Surrogate-model predictions

{"compound": "orthorhombic Cu₃Al(100) covered by orthorhombic ScSi(010)", "method": "ML-r2SCAN+rVV10", "ideal work of separation [J/m^2]": 2.28}
{"compound": "Pnma CoB(210) on Pm-3m SrTiO3(100)", "method": "ML-r2SCAN+rVV10", "remark": "this method failed a lab check: work of separation", "ideal work of separation [J/m^2]": 1.52}
{"compound": "interface between Zn(0001) and spinel-type ZnGa₂O₄(001)", "method": "ML-r2SCAN+rVV10", "remark": "this method failed a lab check: a work of adhesion's change between two substrates", "ideal work of separation [J/m^2]": 1.07}
{"compound": "cubic CdS(110) covered by orthorhombic Zn₂SnO₄(010) [spinel (110)]", "method": "ML-r2SCAN+rVV10", "ideal work of separation [J/m^2]": 1.4}